Predictions of a model fitted to DFT for materials that may not exist (not first-principles results).

Within ML-r2SCAN with HSE06's shift, Nb₂O₅-TeO₂-HfO₂ glass (molar ratio 36.1:53.1:10.9) (remark: a learned potential made the glass; this method failed a lab check) is found to have a predicted Tauc band gap of 3.79 eV.
Within ML-r²SCAN, La0.5Si0.5OxNy glass (N/(N+O) = 0.27) (remark: a learned potential made the glass) is found to have a predicted band gap including tail states of 3.28 eV.
NiPtF₆ in R3̄ was studied in ML-HSE, where its ε_∞ equals 2.89.
the Pm3̄m Ti₃AlN(110)/P2₁/m titanium trisulfide (001) interface was studied in ML-r2SCAN+rVV10 with HSE06 band edges (remark: this method failed a lab check), where its electron Schottky barrier equals 0.01 eV.
Within ML-r2SCAN+U, Ir₃CI₅ in P1̄ is found to have an effective mass of holes of 1.16 m0.
Within ML-r2SCAN+rVV10 with HSE06 band edges, the F4̄3m aluminum arsenide (110)/P3̄m1 samarium oxysulfide (0001) heterojunction (remark: 4f levels left out) is found to have a valence band step from Sm₂O₂S to AlAs of 1.83 eV.
Within ML-r2SCAN+rVV10, ordered In₁.₇₅Ga₀.₂₅Se₅ in Cm is found to have an elastic shear modulus of 11.5 GPa.
IrGe on AlGaAs2(001) was studied in ML-r²SCAN, where its energy per unit interface area equals 0.98 J/m2.
Within ML-r2SCAN+rVV10 with HSE06 band edges, P21/m ZrS3(001) on R3m BaTiO3(11-20) is found to have a valence band step from BaTiO₃ to ZrS₃ of 0.26 eV.
Within ML-r2SCAN with HSE06's shift, HfO₂-SiO₂-Sc₂O₃ glass (molar ratio 71.7:21.4:7) (remark: a learned potential made the glass; this method failed a lab check) is found to have a predicted Tauc band gap of 5.67 eV.
Na₂LaAsO₄ in P2/m was studied in ML-r2SCAN+rVV10, where its average electron effective mass equals 0.82 m0.
Na₂₂Ge₄S₉ in P1 (temperature: 300) was studied in ML-r²SCAN, where its isotopically pure average lattice thermal conductivity at room temperature (r2SCAN, BTE) equals 0.70 W m⁻¹ K⁻¹.
Within ML-HSE06+SOC, the Al₀.₈₁₂₅Ga₀.₁₈₇₅Sb–In₀.₂₅Al₀.₄₃₇₅Ga₀.₃₁₂₅Sb heterointerface, coherently strained to (001)-oriented InAs₀.₉₃₇₅Sb₀.₀₆₂₅ (remark: this method failed a lab check) is found to have a conduction band step from Al₀.₈₁₂₅Ga₀.₁₈₇₅Sb to In₀.₂₅Al₀.₄₃₇₅Ga₀.₃₁₂₅Sb of -0.11 eV.
Co2VSi in Fm-3m was studied in ML-r²SCAN, where its ħω_p equals 3.27 eV.
Within ML-r²SCAN, the (151) surface plane of Na₂AlF₅ in Cmcm is found to have an IP of 8.06 eV.
Cu11ZnTa4 in Pm-3m was studied in ML-r²SCAN, where its formation enthalpy equals 0.08 eV per atom.